a-Hf–Si–Al–O–N (15.6 at.% Hf, 13 at.% Si, 8.5 at.% Al, 49.1 at.% O and 13.8 at.% N)
functional: ML-r²SCAN+rVV10
remark: a learned potential made the glass
elastic modulus: 138 GPa

amorphous Ge66Ta32Hf2 oxide
functional: ML-r²SCAN+rVV10
remark: a learned potential made the glass
elastic modulus: 64 GPa

a-TiHfSe (atomic ratio Ti:Hf:Se = 28:8:64)
functional: ML-r²SCAN+rVV10
remark: a learned potential made the glass
elastic modulus: 45.7 GPa

a-MoZrAlNi (atomic ratio Mo:Zr:Al:Ni = 57:16:15:12)
functional: ML-r²SCAN
remark: a learned potential made the glass; the modulus is about 15% above a fully relaxed glass's
elastic modulus: 138 GPa

a-Y$_{21}$B$_{12}$Si$_{5.8}$O$_{61.2}$
functional: ML-r²SCAN+rVV10
remark: a learned potential made the glass
elastic modulus: 94 GPa

a-Zn$_{30.9}$Ga$_{11.5}$Al$_{3.7}$O$_{53.8}$
functional: ML-r²SCAN+rVV10
remark: a learned potential made the glass
elastic modulus: 94 GPa

a-Zr$_{29.9}$Ta$_{3}$O$_{67.2}$
functional: ML-r²SCAN+rVV10
remark: a learned potential made the glass
elastic modulus: 137 GPa

a-B$_{19}$Zn$_{11.7}$Si$_{9.7}$O$_{59.6}$
functional: ML-r²SCAN+rVV10
remark: a learned potential made the glass
elastic modulus: 51.5 GPa

a-Si–Na–Ca–B–O–N (27 at.% Si, 7.5 at.% Na, 3.7 at.% Ca, 3.3 at.% B, 42 at.% O and 16.4 at.% N)
functional: ML-r²SCAN+rVV10
remark: a learned potential made the glass
elastic modulus: 82 GPa

a-Al$_{32.6}$Zr$_{4.3}$Si$_{1.9}$O$_{61.2}$
functional: ML-r²SCAN+rVV10
remark: a learned potential made the glass
elastic modulus: 153 GPa

a-Si–Hf–Ti–Al–O–N (11.5 at.% Si, 10.7 at.% Hf, 9.9 at.% Ti, 7.5 at.% Al, 30.2 at.% O and 30.2 at.% N)
functional: ML-r²SCAN+rVV10
remark: a learned potential made the glass
elastic modulus: 159 GPa

a-Sc$_{26.4}$Ti$_{9.4}$Hf$_{1.9}$O$_{62.3}$
functional: ML-r²SCAN+rVV10
remark: a learned potential made the glass
elastic modulus: 137 GPa

a-Ba–Al–Mg–B–O–N (25.2 at.% Ba, 14.8 at.% Al, 4.9 at.% Mg, 4.5 at.% B, 33.3 at.% O and 17.2 at.% N)
functional: ML-r²SCAN+rVV10
remark: a learned potential made the glass
elastic modulus: 54 GPa

a-Si$_{23.3}$Y$_{7.8}$Al$_{4.2}$O$_{64.7}$
functional: ML-r²SCAN+rVV10
remark: a learned potential made the glass
elastic modulus: 79 GPa

a-Ta$_{22.6}$Ti$_{4.5}$In$_{3}$O$_{69.9}$
functional: ML-r²SCAN+rVV10
remark: a learned potential made the glass
elastic modulus: 95 GPa

amorphous Hf60B20Co20
functional: ML-r²SCAN
remark: a learned potential made the glass; the modulus is about 15% above a fully relaxed glass's
elastic modulus: 121 GPa

a-AsSbS (atomic ratio As:Sb:S = 19:16:65)
functional: ML-r²SCAN+rVV10
remark: a learned potential made the glass
elastic modulus: 16.3 GPa

amorphous Hf47Zr30Al23 oxynitride with 33% N
functional: ML-r²SCAN+rVV10
remark: a learned potential made the glass
elastic modulus: 158 GPa

amorphous La75Zr25 oxynitride with 38% N
functional: ML-r²SCAN+rVV10
remark: a learned potential made the glass
elastic modulus: 80 GPa

a-Nb$_{23.1}$B$_{7.7}$O$_{69.2}$
functional: ML-r²SCAN+rVV10
remark: a learned potential made the glass
elastic modulus: 60 GPa

amorphous Ag47Te37Se16
functional: ML-r²SCAN+rVV10
remark: a learned potential made the glass
elastic modulus: 34.2 GPa

amorphous Si79B21 oxynitride with 17% N
functional: ML-r²SCAN+rVV10
remark: a learned potential made the glass
elastic modulus: 76 GPa

amorphous Ba50Ti26W24 oxide
functional: ML-r²SCAN+rVV10
remark: a learned potential made the glass
elastic modulus: 44.2 GPa

a-Al$_{17.4}$Sn$_{11}$La$_{9.5}$O$_{62.2}$
functional: ML-r²SCAN+rVV10
remark: a learned potential made the glass
elastic modulus: 115 GPa